Estimates for ideal, clean interfaces

crystal; theory; remark; work of separation [J m⁻²]
Pb(111) on α-cristobalite-type SiO2(111); ML-r2SCAN+rVV10; this method failed a lab check: a work of adhesion's change between two substrates; 0.4
cubic Pd(111) deposited on rhombohedral BaTiF6(10-10); ML-r2SCAN+rVV10; this method failed a lab check: work of separation; 0.4